Output of a DFT surrogate for possibly hypothetical materials

[ML-DFT (r2SCAN)] Ta5B3 in Cmcm, No. 63: solar absorptance αs (opaque) = 44.4 %